Approximate values from a learned model for known or invented materials

When a N dopant on an O site in Ti2Sm2O5S2 (space group I4/mmm, #139) is calculated with ML-HSE06 (remark: further charges may be stable; 4f levels left out), the (0/-) acceptor level above the valence band is 0.03 eV. When a H interstitial defect in SrSF (space group Cmce, #64) is calculated with ML-r2SCAN with HSE06 band edges (remark: further charges may be stable), the (0/-) acceptor level above the valence band is 0.75 eV.